DyPt9In2 [R-3m, no. 166]; ML-DFT-r2SCAN; highest plasma frequency: 3.92 eV
Ag2InBi [R-3m, no. 166]; ML-DFT-r2SCAN; resistivity times mean free path: 11.2 ×10⁻¹⁶ Ω m²
U6SiOs6Pt5 [P-6, no. 174]; ML-DFT-r2SCAN; magnetisation: 0.289 T
Cd7Ga3Fe2Cu3S16 [I-42m, no. 121]; ML-DFT-r2SCAN; electron mass (along c): 6.1 m_e
C22H26CdN4O6 [C2]; ML-r2SCAN+SOC; valence spin splitting coefficient α: 0.0677 eV Å
LaPt3Si2 [Imma, no. 74]; ML-DFT-r2SCAN; highest plasma frequency: 3.93 eV
V4AsTe3 [I4/mmm, no. 139]; ML-DFT-r2SCAN; Young's modulus: 95 GPa
Ti2MoAu [P4/mmm, no. 123]; ML-DFT-r2SCAN; plasmonic quality −ε1/ε2 at 633 nm: 0.00
C17H9Cl2SeO3Sn [P-1, no. 2]; ML-DFT-HSE06; predicted least direct gap: 2.23 eV
Cr2CoNi [Pmm2]; ML-DFT-r2SCAN; plasmonic quality −ε1/ε2 at 633 nm: 0.00
InNi2Cu3 [P6/mmm]; ML-DFT-r2SCAN; elastic constant (C33): 252 GPa
Hf4Co2In3Ga2 [C2/m, no. 12]; ML-DFT-r2SCAN; states at the Fermi level: 0.390 per eV per atom